Estimates for ideal, clean interfaces

## Fm-3m Co2MnSi(110) on P4/nmm SnO(001)
estimated r2SCAN+rVV10 results
remark: this method failed a lab check: work of separation
ideal work of separation (W<sub>sep</sub>): 1.43 J m-2

## Pb(100)/Ti<sub>3</sub>Ge(110) interface
estimated r2SCAN+rVV10 results
ideal work of separation (W<sub>sep</sub>): 1.81 J m-2

## I4/mcm CoSn2(100) on Pm-3m NdHg(111)
estimated r2SCAN+rVV10 results
ideal work of separation (W<sub>sep</sub>): 2.2 J m-2

## Mo<sub>3</sub>Si(110)/MgCu<sub>2</sub>(110) interface
estimated r2SCAN+rVV10 results
ideal work of separation (W<sub>sep</sub>): 4.76 J m-2

## body-centered cubic W(110)/HfMo<sub>2</sub>(110) interface
estimated r2SCAN+rVV10 results
ideal work of separation (W<sub>sep</sub>): 5.43 J m-2

## Ni<sub>3</sub>P(101)/RuSb<sub>2</sub>(110) interface
estimated r2SCAN+rVV10 results
remark: this method failed a lab check: work of separation
ideal work of separation (W<sub>sep</sub>): 2.49 J m-2

## P63mc CdS(11-20) on P4/nmm LaOF(100)
estimated r2SCAN+rVV10 results
ideal work of separation (W<sub>sep</sub>): 0.56 J m-2

## MoP<sub>2</sub>(010)/AlN(10-10) interface
estimated r2SCAN+rVV10 results
remark: this method failed a lab check: work of separation
ideal work of separation (W<sub>sep</sub>): 1.88 J m-2